film of As₂Te₃ (001) (C2/m) on Cs₂PbCl₆ (111) (Fm3̄m) | ML-r2SCAN+rVV10 (remark: this method failed a lab check) | work of separation per unit area: 0.31 J/m²
film of SrF₂ (111) (Fm3̄m) on MgAl₂C₂ (0001) (P3̄m1) | ML-r2SCAN+rVV10 (remark: this method failed a lab check) | work of separation per unit area: 0.59 J/m²
film of Mg (101̄0) (P6₃/mmc) on CuAlO₂ (011̄2) (R3̄m) | ML-r2SCAN+rVV10 (remark: this method failed a lab check) | work of separation per unit area: 0.95 J/m²
film of Mg (101̄0) (P6₃/mmc) on MoO₂ (101̄) (P2₁/c) | ML-r2SCAN+rVV10 (remark: this method failed a lab check) | work of separation per unit area: 2.10 J/m²
P-3m1 BaMg2P2(10-11) on C2/m Ta2Te3(20-1) | ML-r2SCAN+rVV10 (remark: this method failed a lab check) | work of separation per unit area: 0.40 J/m²
film of TaC (100) (Fm3̄m) on KPrO₂ (101̄4) (R3̄m) | ML-r2SCAN+rVV10 (remark: this method failed a lab check) | work of separation per unit area: 0.96 J/m²
film of CaI₂ (0001) (P3̄m1) on NdHg (111) (Pm3̄m) | ML-r2SCAN+rVV10 (remark: this method failed a lab check) | work of separation per unit area: 0.48 J/m²
film of Sb₂Te (0001) (P3̄m1) on Pt (111) (Fm3̄m), lattice match 2 | ML-r2SCAN+rVV10 (remark: this method failed a lab check) | work of separation per unit area: 2.01 J/m²
film of NaF (100) (Fm3̄m) on Cu (111) (Fm3̄m) | ML-r2SCAN+rVV10 (remark: this method failed a lab check) | work of separation per unit area: 0.51 J/m²
film of PbTiO₃ (100) (Pm3̄m) on SrZrO₃ (100) (Pm3̄m) | ML-r2SCAN+rVV10 (remark: this method failed a lab check) | work of separation per unit area: 2.93 J/m²
film of V₂O₅ (001) (P2₁/m) on CuMnAs (100) (P4/nmm) | ML-r2SCAN+rVV10 (remark: this method failed a lab check) | work of separation per unit area: 1.41 J/m²
film of TbAs (100) (Fm3̄m) on HfTe₂ (0001) (P3̄m1), lattice match 2 | ML-r2SCAN+rVV10 (remark: this method failed a lab check) | work of separation per unit area: 0.46 J/m²
Pm-3m Ca3BiN(110) on Fd-3m Si(100), fit 2 | ML-r2SCAN+rVV10 (remark: this method failed a lab check) | work of separation per unit area: 1.55 J/m²
film of BaS (100) (Fm3̄m) on PbSe (100) (Fm3̄m) | ML-r2SCAN+rVV10 (remark: this method failed a lab check) | work of separation per unit area: 0.62 J/m²
film of Ag (100) (Fm3̄m) on InGaN₂ (010) (Pmc2₁) [wurtzite (10-10)] | ML-r2SCAN+rVV10 (remark: this method failed a lab check) | work of separation per unit area: 1.69 J/m²
F-43m AlP(100) on Cmc21 SrBi2Ta2O9(100), fit 2 | ML-r2SCAN+rVV10 (remark: this method failed a lab check) | work of separation per unit area: 2.89 J/m²
film of SnO₂ (100) (P4₂/mnm) on TaON (100) (P2₁/c) | ML-r2SCAN+rVV10 (remark: this method failed a lab check) | work of separation per unit area: 2.34 J/m²
film of LaCd (110) (Pm3̄m) on LiAlSi (110) (F4̄3m) | ML-r2SCAN+rVV10 (remark: this method failed a lab check) | work of separation per unit area: 1.82 J/m²
film of Bi₂TeO₆ (010) (Cmce) on GeO₂ (100) (P4₂/mnm) | ML-r2SCAN+rVV10 (remark: this method failed a lab check) | work of separation per unit area: 1.40 J/m²
film of Pd (111) (Fm3̄m) on Hf₃Ge₂ (100) (P4/mbm) | ML-r2SCAN+rVV10 (remark: this method failed a lab check) | work of separation per unit area: 4.72 J/m²
film of YH₂ (111) (Fm3̄m) on SiC (110) (F4̄3m) | ML-r2SCAN+rVV10 (remark: this method failed a lab check) | work of separation per unit area: 2.53 J/m²
film of LaRh (010) (Cmcm) on In₂O₃ (110) (Ia3̄) | ML-r2SCAN+rVV10 (remark: this method failed a lab check) | work of separation per unit area: 2.56 J/m²
Fddd TiSi2(111) on P63/m Si3N4(10-10), fit 2 | ML-r2SCAN+rVV10 (remark: this method failed a lab check) | work of separation per unit area: 2.19 J/m²
film of ZrSi₂ (001) (Cmcm) on Cu₂SnTe₃ (101) (Imm2) | ML-r2SCAN+rVV10 (remark: this method failed a lab check) | work of separation per unit area: 1.31 J/m²